These calculated values have been blurred a little, so none is exact

According to approximate HSE06, Ca in interstitial configuration, q = +2 in ZrO2 (monoclinic) has a long-range migration barrier (within the (-1 0 2) plane) of 1.78 eV.
At the approximate HSE06 level, interstitially diffusing F in charge state -1 in Si [Fd-3m] (diamond-cubic) shows a migration barrier (in all three dimensions) of 0.33 eV.
At the approximate HSE06 level, Fe_Al bound to a nearest-neighbour Al vacancy in the -3 charge state in AlAs [F-43m] (zinc-blende, unpaired electrons: 5) shows a diffusion barrier (in all three dimensions) of 1.93 eV.
According to approximate r2SCAN, Li migration by the interstitial mechanism in BAs [F-43m] (zinc-blende, charge +1) has a migration barrier (in all three dimensions) of 1.57 eV.
According to approximate r2SCAN, the Ta_Ti-V_Ti pair [-3] in TiO2 [I41/amd] (anatase) (remark: The r2SCAN search in 96 sites also met a path whose top is at only about 2.3 eV) has a long-range migration barrier (along [1 0 0]) of 3.11 eV.
According to approximate r2SCAN, the +2 state of interstitially diffusing Hf in AlN [P63mc] (wurtzite) has an activation energy for migration (within the (0 0 1) plane) of 2 eV.
According to approximate r2SCAN, Mg_i, q = +2 in bulk 2H-MoS2 has a rate-limiting migration barrier (within the (0 0 1) plane) of 1.17 eV.
According to approximate HSE06, N on the O site paired with a O vacancy with charge +1 in quartz-type GeO2 (remark: r2SCAN's barrier changed by -0.34 eV from the smaller supercell to the larger, so it may not be converged in the cell's size; In r2SCAN a form with the empty site further from the guest, or the host further rearranged, lies up to 1.4 eV below the lowest compact form; The r2SCAN search in 243 sites also met a path whose top is at only about 2.0 eV) has a hopping barrier for long-range diffusion (in all three dimensions) of 3.18 eV.
According to approximate HSE06, Ca migration by the interstitial mechanism in ZnS [F-43m] (zinc-blende, charge +2) has a migration barrier (in all three dimensions) of 1.17 eV.
At the approximate r2SCAN level, diffusing Al interstitials with charge +3 in YF3 [Pnma] (orthorhombic) shows a migration barrier (along [0 1 0]) of 2.15 eV.
According to approximate r2SCAN, cobalt migration by the interstitial mechanism in CaF2 [Fm-3m] (fluorite-type, charge +1, unpaired electrons: 2) has an activation energy for migration (in all three dimensions) of 1.81 eV.
According to approximate HSE06, the interstitial Cu atom [+1] in HfO2 [Pca21] (polar orthorhombic) has a migration barrier (along [0 0 1]) of 0.87 eV.